Machine-learning estimates, not calculations

- InGaZnO4 (No. 10), silicon-tellurium pair (Si_O–Te_O), atomically ordered alloy: ML-estimated HSE06 (remark: shallow levels aren't counted) transition level above valence band (-1/-2) 2.82 eV